These calculated values have been blurred a little, so none is exact

Task: estimate the approximate HSE06 result for the Si-vacancy pair (Si_Al–Va_O) in corundum (Al₂O₃) (remark: Si_Al–v_O(-3) can rearrange into a lower defect; Si_Al–v_O can rearrange into a lower defect; some electrons of Si_Al(-3) may be the host's own).
Answer: binding energy (positive if they attract) (Si_Al(-3) + v_O(0) → Si_Al–v_O(-3)) 2.88 eV

Task: estimate the approximate HSE06 result for the Nb-N pair (Nb_Hf–Nᵢ) in monoclinic HfO₂ (P2₁/c) (remark: Nb_Hf–N_i(-3) can rearrange into a lower defect; Nb_Hf–N_i can rearrange into a lower defect; N_i(-3) can rearrange into a lower defect; the host may rearrange around N_i(-3); N_i can rearrange into a lower defect).
Answer: binding energy (positive if they attract) (Nb_Hf(0) + N_i(-3) → Nb_Hf–N_i(-3)) 0.49 eV

Q: What does approximate HSE06 give for a vacancy of C next to a vacancy of C in 3C-SiC (F-43m)?
A: The transition level above valence band (+4/+3) is 0.2 eV.

Task: estimate the approximate HSE06 result for the Sr-Sr pair (Sr_Hf–Sr_Hf) in HfZrO₄ (Pc) (ordered alloy) (remark: Sr_Hf–Sr_Hf(-4) can rearrange into a lower defect).
Answer: transition level above valence band (-2/-4) 1.71 eV

Task: estimate the approximate HSE06 result for the F-Nb pair (F_O–Nb_Ti) in anatase (TiO₂).
Answer: binding energy (positive if they attract) (F_O(+1) + Nb_Ti(+1) → F_O–Nb_Ti(+2)) 0.09 eV

Task: estimate the approximate HSE06 result for a Re-for-Mo substitution (Re_Mo) in 2H-MoS₂ (P6₃/mmc) (remark: the donor level of Re_Mo is probably too deep).
Answer: transition level above valence band (+1/0) 0.52 eV

Q: What does approximate r2SCAN give for vacancy-mediated S diffusion on the As sublattice in zinc blende GaAs (charge state -2)?
A: The migration barrier (in all three dimensions) is 3.38 eV.

Task: estimate the approximate HSE06 result for the Ti-H pair (Ti_Al–Hᵢ) in wurtzite AlN.
Answer: transition level above valence band (-1/-2) 6.36 eV

Q: What does approximate HSE06 give for the N-N pair (N_B–N_B) in h-BN?
A: The binding energy (positive if they attract) (N_B(0) + N_B(+1) → N_B–N_B(+1)) is -0.45 eV.

Task: estimate the approximate HSE06 result for the F-vacancy pair (F_O–Va_O) in rutile GeO₂ (P4₂/mnm).
Answer: binding energy (positive if they attract) (between neutral defects) 0.72 eV

Q: What does approximate HSE06 give for the Zn-C pair (Zn_Si–Cᵢ) in diamond cubic Si (Fd3̄m) (remark: Zn_Si–C_i(0) can rearrange into a lower defect; Zn_Si–C_i(0) has rearranged away from the named sites; the host may rearrange around Zn_Si–C_i(0); Zn_Si–C_i can rearrange into a lower defect)?
A: The transition level above valence band (0/-1) is 0.66 eV.

Q: What does approximate HSE06 give for the In-Li pair (In_Ga–Li_Ga) in beta-Ga₂O₃ (remark: the host may rearrange around In_Ga–Li_Ga(+2); the host may rearrange around In_Ga–Li_Ga(+1))?
A: The transition level above valence band (+2/+1) is 0.43 eV.

Q: What does approximate HSE06 give for In on Ga's site next to Li on Ga's site in wurtzite GaN (P63mc)?
A: The transition level above valence band (+1/0) is 0.08 eV.

Q: What does approximate r2SCAN give for vacancy-mediated Mg diffusion on the La sublattice in hexagonal La₂O₃ (charge state -4) (remark: The guest and the vacancy have formal charges of one sign, so they may repel, and be kept together only by the definition)?
A: The migration barrier (within the (0 0 1) plane) is 0.94 eV.

Task: estimate the approximate HSE06 result for the P-vacancy pair (P_Si–Va_N) in beta-Si₃N₄ (P6₃/m) (remark: P_Si–v_N can rearrange into a lower defect).
Answer: transition level above valence band (+2/0) 2.36 eV

Task: estimate the approximate HSE06 result for the N-vacancy pair (N_O–Va_Zn) in InGaZnO₄ (P2/m) (ordered alloy) (remark: the host may rearrange around N_O–v_Zn(+5); N_O–v_Zn(+5) may not be converged; N_O–v_Zn can rearrange into a lower defect; N_O(+4) may not be converged; the host may rearrange around v_Zn(+1); a lower state of v_Zn(+1) may be missing).
Answer: binding energy (positive if they attract) (N_O(+4) + v_Zn(+1) → N_O–v_Zn(+5)) 3.96 eV

Task: estimate the approximate HSE06 result for a C-for-Si substitution (C_Si) in α-quartz SiO₂ (P3₂21).
Answer: transition level above valence band (+1/0) 1.03 eV